Machine-learning estimates, not calculations

* baddeleyite-type hafnium oxide, Be at the Hf position paired with the Cu interstitial: surrogate DFT-HSE06 E_b ((Be_Hf–Cu_i)^{-1} from Be_Hf^{-2} + Cu_i^{+1}, positive = bound) 1.85 eV